Machine-learning estimates, not calculations

Calculations on C substituting for Ga paired with Mo substituting for Ga in zinc-blende GaAs with ML-HSE06 yield a reaction energy gain for C_Ga(+1) + Mo_Ga(+1) → C_Ga–Mo_Ga(+2) of 0.01 eV.

Calculations on the Ca_B substitutional defect as a nearest neighbour of one Sb atom in place of a host B atom in bulk hexagonal BN with ML-HSE06 (remark: shallow levels aren't counted) yield a +1/0 level relative to the VBM of 3.19 eV.

With ML-estimated HSE06, we obtain for the nearest-neighbour pair of Ta on the Hf sublattice and Ti substituting for Hf in monoclinic HfO2 a charge-conserving binding energy for Ta_Hf(+1) + Ti_Hf(+1) → Ta_Hf–Ti_Hf(+2) of -0.12 eV.

Calculations on P on Si's site next to interstitial Co in diamond cubic Si in Fd-3m with ML-predicted HSE06 yield an energy lowering upon pairing, P_Si(+1) + Co_i(+1) → P_Si–Co_i(+2) of -0.53 eV.

Calculations on As occupying one Si site next to the S-on-C substitution in 4H-SiC with estimated HSE06 yield a binding energy (positive if they attract) (Fermi level at mid-gap) of -1.16 eV.

Calculations on mobile interstitial Se in charge state +2 in Si3N4 in P63/m (β-phase) with estimated r2SCAN yield a migration barrier of 0.27 eV.

With surrogate HSE06, we obtain for Nb on the Ca site paired with an extra, interstitial C atom in CaF2 in Fm-3m an energy lowering upon pairing, Nb_Ca(+2) + C_i(+2) → Nb_Ca–C_i(+4) of -0.88 eV.

Calculations on a single Al atom replacing Si immediately neighbouring N substituting for O in α-quartz SiO2 in P3221 with ML-HSE06 (remark: shallow levels aren't counted) yield a transition level above valence band (+3/+2) of 0.53 eV.

Calculations on a complex of the Ga_Ge substitutional defect and a single Ba atom replacing Ge at nearest-neighbour separation in Ge-I with ML-predicted HSE06 yield a binding energy (Fermi level at mid-gap) of 0.66 eV.

With surrogate HSE06, we obtain for the nearest-neighbour pair of substitutional Y on the Zr site and a single I atom replacing O in zircon, ZrSiO4 a complex binding energy, I_O(+3) + Y_Zr(+1) → I_O–Y_Zr(+4) of 1.17 eV.

With ML-estimated r2SCAN, we obtain for the Co interstitial [0] in rutile GeO2 a hopping barrier for long-range diffusion of 0.28 eV.

Calculations on a complex of Na in place of one Al atom and a Ta_Al substitution in θ-Al2O3 with ML-predicted HSE06 yield a binding energy for all-neutral constituents of 8.5 eV.

Calculations on a single Ag atom replacing In with substitutional Na on the Ga site as its nearest neighbour in InGaZnO4 in P2/m (an ordered alloy) with estimated HSE06 (remark: shallow levels aren't counted) yield a -3/-4 ionization level above the VBM of 2.24 eV.

Calculations on In interstitial [+1] in Cu2O (cuprite) with ML-predicted r2SCAN yield a kinetic barrier to long-range diffusion of 0.4 eV.

Calculations on interstitial Ni diffusion in SrTiO3 in I4/mcm (tetragonal, charge +3) with estimated HSE06 yield a migration barrier of 1.99 eV.

With estimated HSE06, we obtain for the Hf_Ga-N_i complex in wurtzite GaN in P63mc a fixed-charge binding energy for Hf_Ga(+1) + N_i(+1) → Hf_Ga–N_i(+2) of -0.49 eV.